| formula | space group | theory | remark | result |
|---|---|---|---|---|
| rock salt-type TaC(110) covered by Pd(111) | - | ML-r2SCAN+rVV10 | this method failed a lab check | contact angle 0 degrees |
| V₂PN | R3m | ML-DFT-r2SCAN | - | interband ε2 (1.25 eV) 37 |